Estimated by a model fitted to DFT

Formula, Theory, Remark, W_sep [J m⁻²]
film of Mo(110) (Im-3m) on AgTcO₄(101) (I4₁/a), ML-predicted r2SCAN+rVV10, this method failed a lab check: work of separation, 2.75
film of V(100) (Im-3m) on YSi₂(11-20) (P6/mmm), ML-predicted r2SCAN+rVV10, -, 2.96
Pnma LaGaO3(100) on Fd-3m Si(110), ML-predicted r2SCAN+rVV10, -, 2.03
Im-3m Ta(110) on P-3m1 Pd3P2S8(0001), ML-predicted r2SCAN+rVV10, this method failed a lab check: work of separation, 1.83
film of TaRuSb(110) (F-43m) on Al₂O₃(100) (C2/m), ML-predicted r2SCAN+rVV10, -, 0.62
film of YSi₂(10-11) (P6/mmm) on TiTc(111) (Pm-3m), ML-predicted r2SCAN+rVV10, -, 4.39
film of ZrPtGe(001) (Pnma) on Bi₂O₂Se(101) (I4/mmm), ML-predicted r2SCAN+rVV10, this method failed a lab check: work of separation, 1.48
film of MgAu(100) (Pm-3m) on Sn(110) (I4₁/amd), ML-predicted r2SCAN+rVV10, -, 1.6
film of Pd₇Se₄(110) (P2₁2₁2) on Be₂C(111) (Fm-3m), ML-predicted r2SCAN+rVV10, this method failed a lab check: work of separation, 1.6
film of MgO(100) (Fm-3m) on CdSnAs₂(110) (I-42d), ML-predicted r2SCAN+rVV10, -, 0.35
film of V₂AlC(10-10) (P6₃/mmc) on AuZn(100) (Pm-3m), ML-predicted r2SCAN+rVV10, -, 2.3
film of Pd₇Se₄(110) (P2₁2₁2) on NiSi(011) (Pnma), ML-predicted r2SCAN+rVV10, -, 2.65
film of K(100) (Im-3m) on NbN(10-10) (P-6m2), ML-predicted r2SCAN+rVV10, -, 1.2
film of YZn(110) (Pm-3m) on PrB₆(111) (Pm-3m), ML-predicted r2SCAN+rVV10, -, 2.2
film of SrGa₄(112) (I4/mmm) on CoSn(0001) (P6/mmm), ML-predicted r2SCAN+rVV10, -, 2.52
film of HfB₁₂(100) (Fm-3m) on Nb₅Te₄(110) (I4/m), ML-predicted r2SCAN+rVV10, -, 1.41